* La6H20VN2O12 (P-1): ML-r²SCAN+U+rVV10 Debye temperature 363 K
* Cs2ZnP4O12 (I4/mmm): ML-r²SCAN Debye temperature 322 K